Rough figures, taken from calculations and perturbed at random

Si, complex formed by a substitutional Au impurity and a substitutional C impurity; approximate HSE06; binding energy (positive if they attract) (Au_Si(+1) + C_Si(0) → Au_Si–C_Si(+1)) 0.45 eV
monoclinic HfO2 [P21/c, no. 14], interstitial C (C_i) diffusion, doubly negative; approximate HSE06; migration barrier (within the (1 0 0) plane) 2.57 eV
HfZrO4 [Pc, no. 7], complex formed by Zr-site Al and Hf-site Si, ordered mixed crystal; approximate HSE06 (remark: the host may rearrange around Al_Zr–Si_Hf(+1)); binding energy (positive if they attract) (Al_Zr(0) + Si_Hf(+1) → Al_Zr–Si_Hf(+1)) 0.22 eV
bixbyite Y2O3, complex formed by an Y vacancy defect and the H interstitial; approximate HSE06 (remark: the host may rearrange around v_Y–H_i(+1)); transition level above valence band (+1/-2) 1.55 eV
fluorite-type NiSi2 [Fm-3m, no. 225], Ag–vacancy pair moving on the Ni sublattice; approximate r²SCAN (remark: In r2SCAN the search met a form with two or more host atoms on other elements' sites, 3.2 eV under the path's top); migration barrier (in all three dimensions) 4.22 eV
MgO, complex formed by Mg-site Sc and Mg-site Sc; approximate HSE06; transition level above valence band (+2/+1) 5.78 eV
C [Fd-3m, no. 227], complex formed by a substitutional N impurity and a C interstitial; approximate HSE06; transition level above valence band (+1/0) 0.91 eV
rhombohedral LaAlO3 [R-3c], Ca on La's site next to N on O's site; approximate HSE06; transition level above valence band (+3/+2) 0.89 eV
AlN, complex formed by Al-site B and Al-site Be; approximate HSE06; binding energy (positive if they attract) (B_Al(0) + Be_Al(0) → B_Al–Be_Al(0)) 0.23 eV
rutile GeO2 [P42/mnm, no. 136], complex formed by Ge-site Ga and Ge-site Ga; approximate HSE06; binding energy (positive if they attract) (between neutral defects) 0.32 eV
zinc-blende SiGe [F-43m, no. 216], complex formed by Si-site Sb and a Ge vacancy defect, ordered mixed crystal; approximate HSE06 (remark: Sb_Si–v_Ge(0) can rearrange into a lower defect; Sb_Si–v_Ge can rearrange into a lower defect; v_Ge(0) can rearrange into a lower defect); binding energy (positive if they attract) (between neutral defects) 1.67 eV
alpha-Al2O3, complex formed by O-site C and Al-site Zn; approximate HSE06; binding energy (positive if they attract) (Fermi level at mid-gap) -0.24 eV
ZnO, complex formed by O-site N and Zn-site Na; approximate HSE06 (remark: N_O–Na_Zn(+4) may not be converged; the host may rearrange around N_O(+3); a level of Na_Zn may be missing); binding energy (positive if they attract) (N_O(+3) + Na_Zn(-1) + 2 h⁺ → N_O–Na_Zn(+4)) 3.6 eV
m-ZrO2, complex formed by Zr-site Ga and Zr-site La; approximate HSE06 (remark: the host may rearrange around Ga_Zr–La_Zr(0)); transition level above valence band (0/-2) 1.2 eV
rutile TiO2, complex formed by an O vacancy defect and the H interstitial; approximate HSE06 (remark: sensitive to the host's soft mode; v_O–H_i(+3) may not be converged); binding energy (positive if they attract) (Fermi level at mid-gap) 0.23 eV
GaN, complex formed by a N interstitial and a N interstitial; approximate HSE06; transition level above valence band (+2/+1) 1.47 eV
GaP, interstitial N (N_i) diffusion, singly negative; approximate HSE06; migration barrier (in all three dimensions) 2.68 eV
4H-SiC, complex formed by Si-site Be and the F interstitial; approximate HSE06 (remark: Be_Si–F_i can rearrange into a lower defect); binding energy (positive if they attract) (Fermi level at the conduction band's bottom) -1.05 eV
2H-WSe2, complex formed by W-site Re and a W vacancy defect; approximate HSE06; transition level above valence band (-1/-2) 1.04 eV
AlAs, complex formed by As-site C and As-site Te; approximate HSE06; binding energy (positive if they attract) (Fermi level at mid-gap) 0.56 eV
tetragonal SrTiO3 [I4/mcm, no. 140], interstitial Al (Al_i) diffusion, triply positive; approximate r²SCAN; migration barrier (in all three dimensions) 0.27 eV
zinc-blende GaAs [F-43m], S on As's site next to Se on As's site; approximate HSE06 (remark: the host may rearrange around S_As–Se_As(0)); binding energy (positive if they attract) (between neutral defects) -0.07 eV
hexagonal BN [P63/mmc, no. 194], interstitial Zn (Zn_i) diffusion, net charge 0; approximate HSE06; migration barrier (within the (0 0 1) plane) 0.33 eV
alpha-BeO, complex formed by O-site F and an O vacancy defect; approximate HSE06 (remark: F_O–v_O(-2) has rearranged away from the named sites); transition level above valence band (-1/-2) 7.89 eV